Within ML-r2SCAN+rVV10, the (101̄) facet of monoclinic K₂TiF₈ (C2/m) is found to have an E_surf of 0.2 J/m2.

The (011̄3) facet of trigonal Ca₂₆MoC₂₇Se₉ (P3m1) was studied in ML-r2SCAN meta-GGA, where its E_surf equals 0.8 J/m2.

The (010) surface of Fe2Sn2W2O11 (Cmmm) was studied in ML-r2SCAN meta-GGA, where its E_surf equals 0.6 J/m2.

Within ML-r2SCAN meta-GGA, the (100) surface of Mo5Zn6 (Pmma) is found to have an E_surf of 2.0 J/m2.

Within ML-r2SCAN meta-GGA, the (101) facet of tetragonal Ti₂ZrAl₅ (I4/mmm) is found to have an E_surf of 1.9 J/m2.

The (0001) facet of hexagonal Ti₂MgN (P6₃/mmc) was studied in ML-r2SCAN meta-GGA, where its E_surf equals 1.6 J/m2.

The (101) facet of tetragonal BaAg₄Br₆ (I4̄2m) was studied in ML-r2SCAN meta-GGA, where its E_surf equals 0.2 J/m2.

Within ML-r2SCAN meta-GGA, the (102) surface of Ca3Sn2 (P43212) is found to have an E_surf of 0.7 J/m2.